A fitted model's guesses for possibly hypothetical materials (not simulated directly)

ML-r²SCAN run on Ho2Sn2O7 pyrochlore (remark: without LO-TO splitting) finished: ω_max(Γ) = 757 cm-1
ML-r2SCAN+U run on UWS6 (P1) (remark: without LO-TO splitting) finished: ω_max(Γ) = 496 cm-1
ML-r²SCAN run on Sr3Fe2O6 (P2/c) (remark: without LO-TO splitting) finished: ω_max(Γ) = 696 cm-1
ML-r²SCAN run on KYF4 (P2) (remark: without LO-TO splitting) finished: ω_max(Γ) = 477 cm-1
ML-r²SCAN run on Y6MnSi2S14 (P3) (remark: without LO-TO splitting) finished: ω_max(Γ) = 566 cm-1
ML-r²SCAN run on Li2Se4O6·2H2O (C2) (remark: without LO-TO splitting) finished: ω_max(Γ) = 3538 cm-1
ML-r²SCAN run on pyrochlore Mn2Sc2O7 (remark: without LO-TO splitting) finished: ω_max(Γ) = 760 cm-1
ML-r²SCAN run on YAg8Ga7O16 (P1) (remark: without LO-TO splitting) finished: ω_max(Γ) = 745 cm-1
ML-r2SCAN+U run on CaLa2VO6 (P21/c) (remark: without LO-TO splitting) finished: ω_max(Γ) = 675 cm-1
ML-r²SCAN run on Tl2WO4 (C2) (remark: without LO-TO splitting) finished: ω_max(Γ) = 918 cm-1
ML-r2SCAN+rVV10 run on BaAgAuSe2 (Cmme) (remark: without LO-TO splitting) finished: ω_max(Γ) = 217 cm-1
ML-r2SCAN+rVV10 run on SbP3N6 (P212121) (remark: without LO-TO splitting) finished: ω_max(Γ) = 1351 cm-1